Q: What does ML-r2SCAN with HSE06 band edges give for PdSn3 on ZnO(0001) (remark: this method failed a lab check)?
A: The electron barrier is -0.14 eV.

Q: What does ML-r2SCAN with HSE06 band edges give for a Mo$_5$Si$_3$ contact to SiGe(001) (remark: this method failed a lab check)?
A: The electron barrier is 0.72 eV.